Surrogate-model predictions

[ML-estimated HSE06] ZnTe, Ta(i) with charge +3, zinc-blende: rate-limiting migration barrier = 1.51 eV